melt-quenched amorphous 53Ta₂O₅·47Nb₂O₅ was studied in ML-r2SCAN+rVV10 (remark: a learned potential made the glass), where its ρ equals 5.81 g/cm^3.

melt-quenched amorphous 89.5TiO₂·10.5Al₂O₃ was studied in ML-r2SCAN+rVV10 (remark: a learned potential made the glass), where its ρ equals 3.81 g/cm^3.

Within ML-r²SCAN, a-Al₇₂In₁₀B₁₈ (remark: a learned potential made the glass) is found to have a ρ of 3.90 g/cm^3.

Within ML-r2SCAN+rVV10, melt-quenched amorphous 68.2Al₂O₃·13.6La₂O₃·18.2HfO₂ (remark: a learned potential made the glass) is found to have a ρ of 4.53 g/cm^3.

melt-quenched amorphous 69.9In₂O₃·24.3Ga₂O₃·5.8SnO₂ was studied in ML-r2SCAN+rVV10 (remark: a learned potential made the glass), where its ρ equals 6.53 g/cm^3.

Within ML-r2SCAN+rVV10, melt-quenched amorphous 57.7HfO₂·22.7Al₂O₃·19.6MgO (remark: a learned potential made the glass) is found to have a ρ of 6.73 g/cm^3.

Within ML-r2SCAN+rVV10, amorphous Pd86Si14 oxide (remark: a learned potential made the glass) is found to have a ρ of 5.57 g/cm^3.

amorphous Hf7Ga86Se7 was studied in ML-r2SCAN+rVV10 (remark: a learned potential made the glass), where its ρ equals 6.49 g/cm^3.

Within ML-r2SCAN+rVV10, melt-quenched amorphous Ge₇Sb₂₉Te₆₄ (remark: a learned potential made the glass) is found to have a ρ of 5.79 g/cm^3.

Within ML-r2SCAN+rVV10, amorphous Hf65Zr30Sc5 oxide (remark: a learned potential made the glass) is found to have a ρ of 8.07 g/cm^3.

amorphous In55La33P12 oxide was studied in ML-r2SCAN+rVV10 (remark: a learned potential made the glass), where its ρ equals 6.17 g/cm^3.

Within ML-r2SCAN+rVV10, melt-quenched amorphous Zr₃₀Ge₇₀ (remark: a learned potential made the glass) is found to have a ρ of 6.33 g/cm^3.